Estimated by a model fitted to DFT

ZnGeAs₂(100) covered by Ta(110) | ML-predicted r²SCAN+rVV10 (remark: this method failed a lab check: work of separation) | interface separation energy 3.1 J m-2
InGaO₃(10-10) covered by Cu(111) | ML-predicted r²SCAN+rVV10 (remark: this method failed a lab check: work of separation) | interface separation energy 1.2 J m-2
Ba(110) on WSi-ended W5Si3(110) (W5Si3 structure) | ML-predicted r²SCAN+rVV10 (remark: this method has passed no lab check, and failed one on pairs that react) | work of interfacial separation per unit area 2.1 J m-2
P213 RhSi(100) on P-6m2 WN(0001) | ML-predicted r²SCAN+rVV10 | interface separation energy 4.4 J m-2
RbCaF₃(110) covered by bcc W(110) | ML-predicted r²SCAN+rVV10 (remark: this method failed a lab check: work of separation) | interface separation energy 0.9 J m-2
AlInAs₂(112) [zincblende (110)] covered by LaYO₃(001) | ML-predicted r²SCAN+rVV10 | interface separation energy 1.5 J m-2
Na(110) on MgB-terminated MgB₂(10−14) (aluminium diboride type) | ML-predicted r²SCAN+rVV10 (remark: this method has passed no lab check, and failed one on pairs that react) | work of interfacial separation per unit area 1.1 J m-2
LaMg₂(110) covered by Hf₂S(0001) | ML-predicted r²SCAN+rVV10 | interface separation energy 2.5 J m-2